Estimates, from a fitted model

Columns: ML-estimated bulk modulus B [GPa]; ML-estimated melting temperature T_m [kelvins]; ML-estimated thermal conductivity κ [W/(m K)]; ML-estimated volume per atom [Å^3]; ML-estimated energy of formation [eV/at.]
HCl2C2: 9.2 382 2.43 16.62 -0.11
Hf0.9Ta0.1C0.967: 251 3964 29.6 12.61 -1.1
N3Si2: 260 2278 80 10.28 -1.1
CReTa: 361 3068 28.5 12.25 -0.47
Y2Os2O7 (Fd-3m): 198 2048 4.36 12.03 -2.4
Mg0.04Li0.96PO3: 53 1045 2.77 11.19 -2.6
C3Sc2Ti2: 163 2461 24.3 12.68 -0.9
InO3Sb: 59 1262 3.52 15.36 -1.7
S8Si5: 18.1 938 6.0 23.6 -0.76
RuTm: 133 2005 77 18.62 -0.49
Ca0.99Sr0.01CO3: 70 1348 1.98 11.83 -2.5
La4ZnO7: 123 2154 2.18 15.19 -3.4
AgC4O7TlTm2: 65 1136 1.52 14.39 -1.8
O6Se2Te: 35.6 771 1.46 14.87 -0.9
LaTi0.1N0.9O3: 70 1272 1.85 13.70 -2.2
AlCY2: 84 1778 12.7 21.0 -0.54
O4Sm5: 102 2212 8.1 17.71 -2.8
MgO5Zr2: 156 2325 6.1 12.48 -3.6
V2Fe3S8: 49.7 1269 2.95 18.12 -0.75
NBiSeO: 51 832 1.24 18.64 -0.36
Br0.58S0.42: 8.8 315 1.09 30.7 -0.17
I6K2Se: 14.0 658 0.497 39.9 -0.69
Mo3Sb4.05Te2.95: 97 1461 3.24 23.1 -0.20
O3SSr: 57 1249 1.81 14.30 -2.4
EuO2: 167 2088 5.4 13.14 -2.9
Zr0.31Ti0.69: 98 1704 15.9 19.44 -0.03
Mn2Fe0.77Co1.23P2: 141 1432 3.93 11.67 -0.60
Cr2O7V2 (C2/c): 140 1921 4.71 10.67 -2.4
Ba3Dy2Gd6Ir2O19: 135 2133 1.68 14.55 -3.2
Rb6Co3AgSbS8: 23.8 1014 0.70 28.2 -0.9
AlTe: 27.9 1198 7.9 29.4 -0.52
AgAsLa: 73 1679 1.62 23.9 -1.0